Machine-learning estimates, not calculations

crystal, functional, work of separation [J m-2]
LaSb(100) grown on Al(100), ML-estimated r²SCAN+rVV10, 1.1